{"formula": "(013)-oriented Ca3Sr6Ba2 surface", "sg": "Immm, orthorhombic", "xc": "ML-RPBE", "Cl adsorption energy (RPBE) [eV]": -2.9}
{"formula": "VNaK2Br6", "sg": "Fm-3m, cubic", "xc": "ML-r²SCAN+U+rVV10", "electron band mass [m₀]": 7}